# Values estimated by a neural network for known or invented materials (not calculations)

We ran ML-r2SCAN+rVV10 with HSE06 band edges on the GaP (110) (F-43m)/Li2S (110) (Fm-3m) heterojunction, lattice match 4 and found that its E_v(film) - E_v(substrate) is 1.90 eV. We ran ML-r2SCAN+rVV10 with HSE06 band edges on the CuGaSe2 (110) (I-42d)/SrMg2As2 (0001) (P-3m1) heterojunction and found that its E_v(film) - E_v(substrate) is 0.00 eV. We ran ML-r2SCAN+rVV10 with HSE06 band edges on the SnO (001) (P4/nmm)/Al2O3 (0001) (R-3c) heterojunction and found that its E_v(film) - E_v(substrate) is 2.71 eV. When the CdP2 (100) (Pna21)/PtO2 (100) (Pnnm) heterojunction is calculated with ML-r2SCAN+rVV10 with HSE06 band edges, the E_v(film) - E_v(substrate) is 0.30 eV. When the Cs2SnCl6 (110) (Fm-3m)/YN (100) (Fm-3m) heterojunction is calculated with ML-r2SCAN+rVV10 with HSE06 band edges, the E_v(film) - E_v(substrate) is -3.23 eV. When the SrS2 (100) (I4/mcm)/NaLuS2 (0001) (R-3m) heterojunction is calculated with ML-r2SCAN+rVV10 with HSE06 band edges, the E_v(film) - E_v(substrate) is 0.56 eV. We ran ML-r2SCAN+rVV10 with HSE06 band edges on the KrF2 (112) (I4/mmm)/HfSiO4 (101) (I41/amd) heterojunction and found that its E_v(film) - E_v(substrate) is -1.68 eV. When the InGaO3 (10-12) (P63/mmc)/BeO (10-10) (P63mc) heterojunction is calculated with ML-r2SCAN+rVV10 with HSE06 band edges, the E_v(film) - E_v(substrate) is -0.18 eV. We ran ML-r2SCAN+rVV10 with HSE06 band edges on the La2Zr2O7 (110) (Fd-3m)/AlSb (110) (F-43m) heterojunction and found that its E_v(film) - E_v(substrate) is -3.13 eV. We ran ML-r2SCAN+rVV10 with HSE06 band edges on the CaTiO3 (100) (Pnma)/KZnF3 (110) (Pm-3m) heterojunction and found that its E_v(film) - E_v(substrate) is 1.30 eV. We ran ML-r2SCAN+rVV10 with HSE06 band edges on the Ca3SiO (110) (Pnma)/CaMg2Sb2 (0001) (P-3m1) heterojunction and found that its E_v(film) - E_v(substrate) is 0.97 eV. When the NaTmS2 (10-14) (R-3m)/MgO (100) (Fm-3m) heterojunction is calculated with ML-r2SCAN+rVV10 with HSE06 band edges (remark: 4f levels left out), the E_v(film) - E_v(substrate) is 1.45 eV. When P21/m ZrS3(001) on Fm-3m SrS(100) is calculated with ML-r2SCAN+rVV10 with HSE06 band edges, the E_v(film) - E_v(substrate) is -1.21 eV. We ran ML-r2SCAN+rVV10 with HSE06 band edges on the MoTe2 (0001) (P63/mmc)/HgCdTe2 (112) (P-4m2) [zincblende (110)] heterojunction, lattice match 3 and found that its E_v(film) - E_v(substrate) is 0.01 eV. We ran ML-r2SCAN+rVV10 with HSE06 band edges on the RbErS2 (10-14) (R-3m)/CuInS2 (110) (I-42d) heterojunction (remark: 4f levels left out) and found that its E_v(film) - E_v(substrate) is -0.83 eV. We ran ML-r2SCAN+rVV10 with HSE06 band edges on the PbTiO3 (110) (Pm-3m)/FeGa3 (111) (P42/mnm) heterojunction, lattice match 2 and found that its E_v(film) - E_v(substrate) is -1.97 eV.